Predictions of a model fitted to DFT for possibly hypothetical materials (not calculations):

trigonal VCr2MnTe6 (P3m1, trigonal), paired V-on-Cr and Cr-on-V antisites, charge: 0
functional: ML-r2SCAN
formation energy of a pair of neighbouring anti-site defects: 0.2 eV

monoclinic Al7FeN8 (Cm, monoclinic), paired Al-on-Fe and Fe-on-Al antisites, charge: 0
functional: ML-r2SCAN
formation energy of a pair of neighbouring anti-site defects: -0.2 eV

rhombohedral In3Te4 (R-3m, rhombohedral), paired In-on-Te and Te-on-In antisites, charge: 0
functional: ML-r2SCAN+rVV10
formation energy of a pair of neighbouring anti-site defects: 1.8 eV

tetragonal NiTbSb2 (P4/nmm, tetragonal), paired Ni-on-Sb and Sb-on-Ni antisites, charge: 0
functional: ML-r2SCAN
formation energy of a pair of neighbouring anti-site defects: 2.7 eV

trigonal Zn5SiAs2PS13 (P-31m, trigonal), paired P-on-S and S-on-P antisites, charge: 0
functional: ML-r2SCAN+rVV10
formation energy of a pair of neighbouring anti-site defects: 1.8 eV

CaYO3 (Pnma), Ca and Y on each other's sites, charge: 0
functional: ML-r2SCAN+U
formation energy of a pair of neighbouring anti-site defects: 0.3 eV

Bi3Se4 (R-3m), Bi and Se on each other's sites, charge: 0
functional: ML-r2SCAN+rVV10
formation energy of a pair of neighbouring anti-site defects: 0.1 eV

rhombohedral SnPbSe2 (R3m, rhombohedral), paired Pb-on-Sn and Sn-on-Pb antisites, charge: 0
functional: ML-r2SCAN+rVV10
formation energy of a pair of neighbouring anti-site defects: -0.1 eV

Cs2AlTiO3N (R3), Cs and O on each other's sites, charge: 0
functional: ML-r2SCAN
formation energy of a pair of neighbouring anti-site defects: 5.7 eV

hexagonal FeRbO2 (P-62c, hexagonal), paired Fe-on-Rb and Rb-on-Fe antisites, charge: 0
functional: ML-r2SCAN
formation energy of a pair of neighbouring anti-site defects: 4.4 eV

tetragonal Bi2CrTi5 (I4/mmm, tetragonal), paired Cr-on-Ti and Ti-on-Cr antisites, charge: 0
functional: ML-r2SCAN
formation energy of a pair of neighbouring anti-site defects: 0.1 eV

cubic B3GaP4 (P-43m, cubic), paired Ga-on-B and B-on-Ga antisites, charge: 0
functional: ML-r2SCAN
formation energy of a pair of neighbouring anti-site defects: 0.5 eV

tetragonal Zn4V2Sc (I4/mmm, tetragonal), paired V-on-Sc and Sc-on-V antisites, charge: 0
functional: ML-r2SCAN
formation energy of a pair of neighbouring anti-site defects: 1.3 eV

AgInSe2 (I-42d), Ag and In on each other's sites, charge: 0
functional: ML-r2SCAN
formation energy of a pair of neighbouring anti-site defects: 1.0 eV

Ca2La3Sb3O14 (C2/c), Ca and Sb on each other's sites, charge: 0
functional: ML-r2SCAN
formation energy of a pair of neighbouring anti-site defects: 2.6 eV

orthorhombic ZrSi (Cmcm, orthorhombic), paired Si-on-Zr and Zr-on-Si antisites, charge: 0
functional: ML-r2SCAN
formation energy of a pair of neighbouring anti-site defects: 5.9 eV

NbRh3 (I4/mmm), Nb and Rh on each other's sites, charge: 0
functional: ML-r2SCAN
formation energy of a pair of neighbouring anti-site defects: 2.0 eV

tetragonal MoCuCsS4 (I-4, tetragonal), paired Cu-on-S and S-on-Cu antisites, charge: 0
functional: ML-r2SCAN+rVV10
formation energy of a pair of neighbouring anti-site defects: 2.9 eV

rhombohedral Zr7Zn2O16 (R-3, rhombohedral), paired Zn-on-Zr and Zr-on-Zn antisites, charge: 0
functional: ML-r2SCAN
formation energy of a pair of neighbouring anti-site defects: 0.9 eV

monoclinic LaGa2AlB4O12 (C2, monoclinic), paired Al-on-Ga and Ga-on-Al antisites, charge: 0
functional: ML-r2SCAN
formation energy of a pair of neighbouring anti-site defects: -0.1 eV

rhombohedral AlFe2B2 (R-3m, rhombohedral), paired Al-on-Fe and Fe-on-Al antisites, charge: 0
functional: ML-r2SCAN
formation energy of a pair of neighbouring anti-site defects: 1.8 eV

tetragonal Al4C2TeS (I-4, tetragonal), paired C-on-S and S-on-C antisites, charge: 0
functional: ML-r2SCAN
formation energy of a pair of neighbouring anti-site defects: 1.8 eV

monoclinic Y4CP (C2/c, monoclinic), paired C-on-Y and Y-on-C antisites, charge: 0
functional: ML-r2SCAN
formation energy of a pair of neighbouring anti-site defects: 7.3 eV

orthorhombic Ta2CuO6 (Pbcn, orthorhombic), paired Cu-on-Ta and Ta-on-Cu antisites, charge: 0
functional: ML-r2SCAN
formation energy of a pair of neighbouring anti-site defects: 1.6 eV